Surrogate-model predictions for possibly hypothetical materials (not simulated directly):

Re(0001) on top of Li$_2$SiO$_3$(100) was studied in ML-r²SCAN+rVV10 with HSE06 band edges, where its φ$_{Bn}$ equals 3.1 eV. Within ML-r²SCAN+rVV10 with HSE06 band edges, a tetragonal PrOBr(001)/rock-salt LiF(100) junction (remark: 4f levels left out) is found to have a VBM of PrOBr relative to LiF of 1.8 eV. Within ML-r²SCAN with HSE06 band edges, Ag on Hg's site in HgCdO2 (R-3m) (remark: further charges may be stable) is found to have a (+1/0) defect level above the top of the valence band of 0.5 eV. Within ML-r²SCAN with HSE06 band edges, LuSi/InGaP$_2$(110) (remark: this method failed a lab check) is found to have a φ$_{Bn}$ of 0.7 eV.